Output of a DFT surrogate (not calculations)

Q: What does ML-r²SCAN with HSE06 band edges give for Al on Ge's site in In2GeS4 (Pnma) (in the growth that favours it most) (remark: further charges may be stable)?
A: The formation energy with Fermi level in mid gap is 0.9 eV.

Q: What does ML-r²SCAN with HSE06 band edges give for a TiAl/AlN(000-1) Schottky contact (remark: this method failed a lab check)?
A: The electron barrier is 1.2 eV.